ML-r²SCAN+U+rVV10 gives the (001) surface plane of Cs2Mg5Co2O6(AsO4)2 (P-1) an ionization potential of 3.72 eV.
ML-HSE06 on a learned potential's paths predicts that Si diffusion via vacancies in Lu3Si6N11 (P4bm) (ion charge: 3, path: the easiest) has a migration barrier of 2.49 eV.
ML-r2SCAN meta-GGA predicts that Ta2Fe3Si (R-3m) has a plasma frequency of 2.86 eV.
ML-r2SCAN meta-GGA predicts that CaIrIn4 (P-6m2) has a plasma frequency of 4.30 eV.
an ML model of a dielectric-dependent hybrid with spin–orbit coupling predicts that the junction between PbSnO3 and BaTiO3 grown on YInO3(001) (remark: this method failed a lab check) has an electron barrier from the first layer into the second of -0.20 eV.
ML-r²SCAN+D3 predicts that amorphous S38Si7Se55 (remark: a learned potential made the glass) has a formation energy of -0.03 eV/atom.
ML-r2SCAN meta-GGA gives Gd2Mo2C3 (C2/m) a plasma frequency of 2.56 eV.
ML-r²SCAN+rVV10 gives hafnium zirconium silicon oxide glass (Hf0.57Zr0.27Si0.16O2) (remark: a learned potential made the glass) a density of 7.26 g/cm³.
ML-HSE06 hybrid DFT gives the (11-20) surface plane of Rb3EuV2O8 (P-3m1) (from the bulk band edges) an ionization potential of 7.44 eV.
ML-r2SCAN meta-GGA predicts that lanthanum disilicate (La2Si2O7) (P21/m) has a static dielectric constant of 13.8.
ML-r2SCAN meta-GGA gives SrScRu2Ge2 (P4mm) a predicted band gap of 0.00 eV.
ML-r²SCAN+rVV10 predicts that BaMg3Ge12IrRu3 (P4/mmm) has a predicted band gap of 0.00 eV.